ML estimates (not calculations):

film of ErAuSn(110) [F-43m] on YAlO3(100) [Pnma] | ML-r²SCAN+rVV10 with HSE06 band edges (remark: 4f levels left out) | valence band step from the substrate to the film: 4.6 eV
film of TiO2(110) [P42/mnm] on Li2S(110) [Fm-3m] | ML-r²SCAN+rVV10 with HSE06 band edges | valence band step from the substrate to the film: -1.6 eV
film of Mg2Si(110) [Fm-3m] on RbTbSe2(10-14) [R-3m] | ML-r²SCAN+rVV10 with HSE06 band edges (remark: 4f levels left out) | valence band step from the substrate to the film: 1.8 eV
film of Bi2S3(100) [Pnma] on K2Se3(010) [Cmc21] | ML-r²SCAN+rVV10 with HSE06 band edges | valence band step from the substrate to the film: -0.9 eV